The (10-14) surface of Li6Am2V2S9 (space group R-3) was studied in ML-DFT-r2SCAN, where its surface energy equals 0.5 J/m².

Within ML-DFT-r2SCAN, an Y3HfC(210) slab (space group Pm-3m, cubic) is found to have a surface energy of 1.3 J/m².

Within ML-DFT-r2SCAN, the (101) surface of Li2Zn3O4 (space group P-4m2) is found to have a surface energy of 1.1 J/m².

Within ML-r²SCAN+rVV10, an YBiSb2(001) slab (space group I4mm, tetragonal) is found to have a surface energy of 0.6 J/m².

a DyIr2Si2(103) slab (space group I4/mmm, tetragonal) was studied in ML-DFT-r2SCAN, where its surface energy equals 1.9 J/m².

Within ML-DFT-r2SCAN, a Lu5Ga3(10-12) slab (space group P63/mcm, hexagonal) is found to have a surface energy of 1.2 J/m².

The (001) surface of AgAuIn2Se4 (space group Imm2) was studied in ML-DFT-r2SCAN, where its surface energy equals 0.2 J/m².

Within ML-DFT-r2SCAN, a Ni3Mo6Pd9Pt(102) slab (space group Pmm2, orthorhombic) is found to have a surface energy of 2.2 J/m².